We used a machine-learned model to estimate what the named method would give for every value below; these are not calculations or measurements. Some random noise has been added.

Surrogate r2SCAN+rVV10 predicts the relaxed work of separation (impurity left on the energetically preferred surface) for the interface between Co (0001) and Si$_{2}$N$_{2}$O (110) containing 9.2 atoms of chlorine per square nanometre (remark: this method failed its lab check) to be about 0.5 J/m^2.
Surrogate HSE06 predicts the pairing energy (isolated defects minus complex) for neutral defects for B on Zr's site next to interstitial vanadium in monoclinic ZrO2 (P21/c) to be 6.0 eV.
Q: What is the surrogate HSE06 binding energy (positive if they attract) (between neutral defects) for an interstitial scandium atom complexed with an yttrium atom occupying a germanium lattice site in zinc-blende SiGe (an ordered alloy)? A: 2.73 eV.
The table lists the surrogate r2SCAN+rVV10 relaxed film-substrate work of separation for the Cu (001)/C-terminated WC (0001) junction incorporating chlorine impurities at 2.9e14 cm⁻² (remark: this method has passed no lab check, and failed one on pairs that react) as 2.9 J/m^2.
The surrogate r2SCAN data give the bulk-to-interface segregation energy for bismuth occupying one Si site where YGe meets Si (100) (remark: an idealized interface) as -1.4 eV.
With exchange and correlation described by surrogate r2SCAN, the relaxed adhesion energy (work per area to split the interface, minimized over which surface keeps the impurity) for Au (001) deposited over oxygen at 0.85 monolayer coverage on W$_{2}$B (101) (remark: not checked against measurements) is about 0.1 J/m^2.
The surrogate HSE06 result for the association energy (neutral pair from neutral constituents, positive if bound) of W at the Ga position adjacent to a Cl interstitial defect in monoclinic Ga2O3 is about 1.92 eV.
For an arsenic–gold defect pair (As_O–Au_Hf) in m-HfO2, the E_bind (positive if bound) for neutral defects at the surrogate HSE06 level of theory is 3.31 eV.
Note that the surrogate HSE06 Eb for neutral pair from neutral constituents (energy released on pairing) for an antimony-on-boron substitution neighboring molybdenum in an interstitial position (Sb_B–Moᵢ) in cubic boron arsenide is -0.73 eV.
[surrogate HSE06] The binding energy (positive if they attract) (between neutral defects) for the Br_{Si}-Ti_{Si} complex in Si-I is 2.02 eV.
Applied to Ru (0001) on B-terminated HfB$_{2}$ (0001) with chlorine impurities at 6.7e14 cm⁻² trapped beneath the film (remark: not checked against measurements), surrogate r2SCAN gives the interfacial work of separation (both surfaces relaxed, impurity retained by the one that binds it more strongly) as 0.46 J/m^2.
Our surrogate r2SCAN estimate of the relaxed work of separation (impurity left on the energetically preferred surface) for a film of Rh (001) on O-terminated PdCoO$_{2}$ (0001) with an amount of boron equivalent to 0.18 ML at the interface (remark: not checked against measurements) is about 2.4 J/m^2.
For an overlayer of NiAl (110) on Ti-terminated TiB$_{2}$ (0001) with oxygen impurities at 5.7e14 cm⁻² at the buried interface (remark: not checked against measurements), surrogate r2SCAN gives the relaxed separation energy per unit area as 1.3 J/m^2.
